Values estimated by a neural network:

ML-r2SCAN run on intermetallic BaZnSn2 [#63], (061)-oriented surface finished: r²SCAN ΔE_ads(H) = 0.05 eV
ML-r2SCAN run on Pd, Sb at infinite dilution finished: ΔH_sol (elemental solute reference) = -1.73 eV
ML-r2SCAN run on intermetallic PrFeSn [#139] finished: electrical resistivity at 300 K = 87 uOhm cm
ML-r2SCAN run on strontium dysprosium samarium oxide Sr3DySmO6 [#167] finished: total (electronic + ionic) dielectric constant = 19.0
ML-r2SCAN with HSE06 band edges run on In5Bi5Te15Pd3Rh2 [#18], antisite Pd on the In sublattice (Pd_In) (remark: further charges may be stable) finished: ε(0/-) − E_v = 0.26 eV
ML-r2SCAN run on crystalline HfTaN2 on amorphous Al2O3 with 4.5 O/nm² between them (remark: a learned potential made the glass) finished: unrelaxed interfacial separation energy per unit area = 4.54 J/m2
ML-HSE06 run on Ca2NiPoO6 [#14] finished: predicted bandgap energy = 2.13 eV
ML-r2SCAN run on Ca2NiGe [R3m], (11-20) surface finished: work function = 3.13 eV
ML-r2SCAN+U run on Ni7SnSb16O48 [#2], (110)-oriented surface finished: specific surface energy = 1.28 J/m2
ML-r2SCAN run on intermetallic Zr5Al2 [#15], (11-1)-oriented surface finished: work function = 3.64 eV
ML-PBEsol run on zirconium titanium molybdenum nitride ZrTi11Mo6N19 [#63] finished: B_0 = 314 GPa
ML-r2SCAN run on mercury tantalum oxide HgTaO3 [#98] (remark: without LO-TO splitting) finished: top zone-centre optical mode = 906 1/cm
ML-r2SCAN with HSE06 band edges run on Sc3Si5/AlN(000-1) contact (remark: this method failed a lab check) finished: φ_Bn = 1.77 eV
ML-r2SCAN+rVV10 with HSE06 band edges run on V2O5(001) with a HgIn(10-14) overlayer (remark: this method failed a lab check) finished: φ_Bn = 0.29 eV
ML-r2SCAN+rVV10 run on P4/mmm TiAl(101) on I-42m Zr3GeO8(101) (remark: this method failed a lab check) finished: work of separation = 2.21 J/m2
ML-r2SCAN+rVV10 with HSE06 band edges run on Cmc21 Ca3Ti2O7(100) on Pnma CaZrO3(010) finished: valence band offset (Ca3Ti2O7 relative to CaZrO3) = 0.03 eV